1. Mg4BeCo3O8 (space group P1), 300 K: ML-r2SCAN+U anharmonic phonon line width in % of frequency (heat-capacity-weighted average) 1.44